Crystal & Functional & Remark & Result \\
\hline
rhombohedral GeTe(11-20) covered by Li3N(10-10) & ML-r²SCAN+rVV10 with HSE06 band edges & - & ΔE_v (Li3N relative to GeTe) -0.38 eV \\
MoSe2(0001) covered by BaMg2Bi2(0001) & ML-r²SCAN+rVV10 with HSE06 band edges & - & ΔE_v (BaMg2Bi2 relative to MoSe2) 1.46 eV \\
SrNiF6(10-10) covered by LiCl(100) & ML-r²SCAN+rVV10 with HSE06 band edges & - & ΔE_v (LiCl relative to SrNiF6) 2.44 eV \\
CsPbF3(100) covered by SrO(100) & ML-r²SCAN+rVV10 with HSE06 band edges & - & ΔE_v (SrO relative to CsPbF3) -0.87 eV \\
RuSi(100) covered by PbF2(111) & ML-r²SCAN+rVV10 with HSE06 band edges & - & ΔE_v (PbF2 relative to RuSi) -3.12 eV \\
P4/nmm PrOI(001) on Fm-3m PbS(100) & ML-r²SCAN+rVV10 with HSE06 band edges & 4f levels left out & ΔE_v (PrOI relative to PbS) -2.55 eV \\
Pca21 HfO2(110) on P42/nmc HfO2(100) & ML-r²SCAN+rVV10 with HSE06 band edges & - & ΔE_v (film relative to the substrate) 0.02 eV \\
hexagonal CuAlO2(10-10) covered by 4H SiC(11-20) & ML-r²SCAN+rVV10 with HSE06 band edges & - & ΔE_v (SiC relative to CuAlO2) 0.42 eV \\
Fm-3m NaCl(100) on P42/mmc PtS(110) & ML-r²SCAN+rVV10 with HSE06 band edges & - & ΔE_v (NaCl relative to PtS) -3.15 eV \\
Cc Cu2SiS3(010) on P-3m1 CaCd2Sb2(0001) & ML-r²SCAN+rVV10 with HSE06 band edges & - & ΔE_v (Cu2SiS3 relative to CaCd2Sb2) -0.97 eV \\
PtP2(110) covered by cubic ZrO2(110) & ML-r²SCAN+rVV10 with HSE06 band edges & - & ΔE_v (ZrO2 relative to PtP2) -2.76 eV \\
Fddd SrN6(001) on I-4 ZnGa2Te4(001), fit 2 & ML-r²SCAN+rVV10 with HSE06 band edges & - & ΔE_v (SrN6 relative to ZnGa2Te4) -2.50 eV \\
Ba2ZnN2(101) covered by hexagonal CuAlO2(10-10), coincidence cell 2 & ML-r²SCAN+rVV10 with HSE06 band edges & - & ΔE_v (CuAlO2 relative to Ba2ZnN2) -2.48 eV \\
ferroelectric orthorhombic HfO2(110) covered by CuBr(100) & ML-r²SCAN+rVV10 with HSE06 band edges & - & ΔE_v (CuBr relative to HfO2) 2.89 eV \\
P4/mmm K2PtCl4(100) on Fd-3m C(100) & ML-r²SCAN+rVV10 with HSE06 band edges & - & ΔE_v (K2PtCl4 relative to C) 0.92 eV \\
CaHCl(001) covered by Pr2O2S(0001) & ML-r²SCAN+rVV10 with HSE06 band edges & 4f levels left out & ΔE_v (Pr2O2S relative to CaHCl) 1.24 eV \\
Fm-3m RbBr(100) on P-3m1 SrZn2As2(0001), fit 2 & ML-r²SCAN+rVV10 with HSE06 band edges & - & ΔE_v (RbBr relative to SrZn2As2) -2.94 eV \\
LaN(100) covered by GdVO4(110) & ML-r²SCAN+rVV10 with HSE06 band edges & 4f levels left out & ΔE_v (GdVO4 relative to LaN) -3.77 eV \\
Pm-3m KMgF3(110) on P4/nmm LaSF(001) & ML-r²SCAN+rVV10 with HSE06 band edges & - & ΔE_v (KMgF3 relative to LaSF) -4.27 eV \\
MoSe2(0001) covered by ZrSe3(001) & ML-r²SCAN+rVV10 with HSE06 band edges & - & ΔE_v (ZrSe3 relative to MoSe2) -0.43 eV \\
rhombohedral Al2O3(01-12) covered by BaO(100), coincidence cell 2 & ML-r²SCAN+rVV10 with HSE06 band edges & - & ΔE_v (BaO relative to Al2O3) 1.08 eV \\
ThCl4(101) covered by CaF2(110) & ML-r²SCAN+rVV10 with HSE06 band edges & - & ΔE_v (CaF2 relative to ThCl4) -1.69 eV \\
Ca2Al2O5(010) covered by hexagonal CdSe(10-10) & ML-r²SCAN+rVV10 with HSE06 band edges & - & ΔE_v (CdSe relative to Ca2Al2O5) 1.32 eV \\
DyCl3(010) covered by Ga2Se3(010) & ML-r²SCAN+rVV10 with HSE06 band edges & 4f levels left out & ΔE_v (Ga2Se3 relative to DyCl3) 2.85 eV \\